Estimates, from a fitted model

# ML-estimated conductivity effective mass of electrons [m0]; ML-estimated bulk modulus [gigapascals]; ML-estimated band gap [eV]
HgSc2S4: 0.214, 80, 1.68
Ge2BTeH9: 0.60, 11, 3.78